These calculated values have been blurred a little, so none is exact.

For the binding energy (positive if they attract) (between neutral defects) of Ga on Al's site next to Si on Al's site in α-Al2O3 (R-3c), approximate HSE06 yields about 0.41 eV.
When a H–Ca defect pair (Hᵢ–Ca_{Y}) in cubic yttria is treated with approximate HSE06, the binding energy (positive if they attract) (between neutral defects) is about 4.83 eV.
In the approximate HSE06 description of a Si–O defect pair (Si_{B}–O_{N}) in zinc-blende boron nitride, the binding energy (positive if they attract) (between neutral defects) is 2.3 eV.
As for a Sc–B defect pair (Sc_{Si}–B_{C}) in 4H-silicon carbide (P6₃mc, #186) (remark: B_C–Sc_Si can rearrange into a lower defect), the binding energy (positive if they attract) (between neutral defects) with approximate HSE06 comes out at 1.49 eV.
The approximate HSE06 data give the binding energy (positive if they attract) (between neutral defects) for a Sn–Si defect pair (Sn_{Ga}–Si_{Ga}) in IGZO (P2/m, #10, chemically ordered alloy) as about -0.17 eV.
For a system consisting of an O–B defect pair (Oᵢ–B_{Ge}) in diamond-cubic germanium, the approximate HSE06 binding energy (positive if they attract) (between neutral defects) is 1.15 eV.
In this work, the binding energy (positive if they attract) (between neutral defects) for a F–Ca defect pair (F_{N}–Ca_{Ga}) in wurtzite gallium nitride at the approximate HSE06 level is about 3.81 eV.
Evaluating the binding energy (positive if they attract) (between neutral defects) for a P–B defect pair (P_{Si}–B_{Si}) in zinc-blende SiGe (F-43m, #216, chemically ordered alloy) (remark: B_Si–P_Si(0) can rearrange into a lower defect; B_Si(-1) can rearrange into a lower defect; P_Si(+1) can rearrange into a lower defect) with approximate HSE06 gives 1.51 eV.
The binding energy (positive if they attract) (between neutral defects) that approximate HSE06 assigns to an O–Mg defect pair (O_{C}–Mg_{C}) in cubic diamond (carbon) is 6.17 eV.
Evaluating the binding energy (positive if they attract) (between neutral defects) for a C–C defect pair (C_{N}–C_{N}) in β-silicon nitride (P6₃/m, #176) with approximate HSE06 gives 2.26 eV.
